Estimated by a model fitted to DFT

o-HfO$_2$ (space group Pca2$_1$), substitutional Zr on the Hf site paired with the Ni interstitial ($\mathrm{Zr_{Hf}}$–$\mathrm{Ni_{i}}$); surrogate HSE; binding energy (positive if they attract) (Zr_Hf(0) + Ni_i(-1) → Zr_Hf–Ni_i(-1)) 0.23 eV
InGaZnO$_4$ (space group P2/m), substitutional Sb on the In site paired with an In vacancy (SbIn–VIn), ordered alloy phase; surrogate HSE; binding energy (positive if they attract) (Sb_In(+2) + v_In(0) → Sb_In–v_In(+2)) 0.54 eV
baddeleyite (ZrO$_2$), Zr vacancy paired with the F interstitial ($\mathrm{V_{Zr}}$–$\mathrm{F_{i}}$); ML-predicted HSE; binding energy (positive if they attract) (v_Zr(-2) + F_i(-1) → v_Zr–F_i(-3)) 1.5 eV
zinc-blende Si$_{0.5}$Ge$_{0.5}$ (space group F-43m), substitutional As on the Si site paired with substitutional Zn on the Ge site (AsSi–ZnGe), ordered alloy phase; ML-predicted HSE; binding energy (positive if they attract) (As_Si(+1) + Zn_Ge(-2) → As_Si–Zn_Ge(-1)) 1.03 eV
cassiterite (SnO$_2$), substitutional S on the O site paired with the Co interstitial ($\mathrm{S_{O}}$–$\mathrm{Co_{i}}$); estimated HSE; binding energy (positive if they attract) (Fermi level at the conduction band's bottom) 0.13 eV
zinc-blende GaAs (space group F-43m), substitutional Mo on the Ga site paired with substitutional W on the Ga site (MoGa–WGa); ML-estimated HSE; binding energy (positive if they attract) (Fermi level at mid-gap) 0.23 eV
monoclinic Ga$_2$O$_3$, substitutional La on the Ga site paired with a Ga interstitial ($\mathrm{La_{Ga}}$–$\mathrm{Ga_{i}}$); ML-estimated HSE; binding energy (positive if they attract) (Fermi level at the conduction band's bottom) 0.27 eV
wurtzite GaN (space group P6$_3$mc), substitutional P on the Ga site paired with substitutional Sn on the Ga site (PGa–SnGa); estimated HSE; binding energy (positive if they attract) (Fermi level at the conduction band's bottom) 0.45 eV
h-BN, substitutional Ga on the N site paired with substitutional Mg on the B site (GaN–MgB); ML-HSE; binding energy (positive if they attract) (Ga_N(-2) + Mg_B(-1) → Ga_N–Mg_B(-3)) -0.85 eV
diamond cubic Si (space group Fd-3m), Ag on Si's site next to As on Si's site; estimated HSE; binding energy (positive if they attract) (Ag_Si(-1) + As_Si(+1) → Ag_Si–As_Si(0)) 1.06 eV
wurtzite AlN, substitutional O on the N site paired with the Na interstitial ($\mathrm{O_{N}}$–$\mathrm{Na_{i}}$); ML-HSE; binding energy (positive if they attract) (O_N(-1) + Na_i(+1) → O_N–Na_i(0)) 1.39 eV
2H-WS$_2$, S vacancy paired with the F interstitial ($\mathrm{V_{S}}$–$\mathrm{F_{i}}$); ML-HSE; binding energy (positive if they attract) (between neutral defects) 0.78 eV